Estimated by a model fitted to DFT

Formula & Method & Remark & Interfacial work of separation [J m⁻²] \\
\hline
Cr$_{5}$B$_{3}$ (112) (I4/mcm) deposited on Sr$_{3}$GaN$_{3}$ (0001) (P6$_{3}$/m) & estimated r2SCAN+rVV10 & this method failed a lab check: work of separation & 2.66 \\
Mo$_{5}$Si$_{3}$ (110) (I4/mcm) deposited on W$_{2}$C (010) (Pbcn) & estimated r2SCAN+rVV10 & - & 4.67 \\
V$_{3}$B$_{4}$ (110) (Immm) deposited on BeO$_{2}$H$_{2}$ (001) (P2$_{1}$2$_{1}$2$_{1}$) & estimated r2SCAN+rVV10 & this method failed a lab check: work of separation & 0.73 \\
Er (10-11) (P6$_{3}$/mmc) deposited on VNi$_{3}$ (101) (I4/mmm) & estimated r2SCAN+rVV10 & - & 4.19 \\
Ti$_{2}$AlN (10-10) (P6$_{3}$/mmc) deposited on TiO$_{2}$ (100) (P4$_{2}$/mnm) & estimated r2SCAN+rVV10 & this method failed a lab check: work of separation & 1.56 \\
ScNi$_{2}$ (110) (Fd-3m) deposited on Ag (110) (Fm-3m) & estimated r2SCAN+rVV10 & - & 3.22 \\
KF (100) (Fm-3m) deposited on HfO$_{2}$ (100) (P4$_{2}$/nmc) & estimated r2SCAN+rVV10 & - & 0.83 \\
P42/mnm MoO2(001) on Fm-3m ScS(100) & estimated r2SCAN+rVV10 & - & 1.74 \\
LaBi (100) (Fm-3m) deposited on MgO (100) (Fm-3m) & estimated r2SCAN+rVV10 & this method failed a lab check: work of separation & 0.44 \\
NaTmS$_{2}$ (10-14) (R-3m) deposited on Ca$_{2}$Sn (001) (Pnma) & estimated r2SCAN+rVV10 & - & 1.01 \\
CoSn$_{2}$ (100) (I4/mcm) deposited on GaN (0001)B (P6$_{3}$mc) & estimated r2SCAN+rVV10 & this method failed a lab check: work of separation & 2.68 \\
BaCu$_{4}$S$_{3}$ (010) (Cmcm) deposited on Ge (100) (Fd-3m) & estimated r2SCAN+rVV10 & - & 0.88 \\